Estimates from a network trained on simulations for known or invented materials:

iron(110)/lithium tantalate (10−10) (lithium niobate type) was studied in ML-r2SCAN+rVV10 (remark: this method failed a lab check), where its ideal work of separation equals 1.58 J/m².
Within ML-r2SCAN+rVV10, tungsten(110)/titanium disilicide (001) (C54 structure) (remark: this method failed a lab check) is found to have an ideal work of separation of 4.81 J/m².
Within ML-r2SCAN+rVV10, RuAl(110) on Mo2N(101) (anti-anatase structure) (remark: this method failed a lab check) is found to have an ideal work of separation of 3.83 J/m².
thallium(0001)/lanthanum scandate (001) (orthorhombic perovskite type) was studied in ML-r2SCAN+rVV10 (remark: this method failed a lab check), where its ideal work of separation equals 0.58 J/m².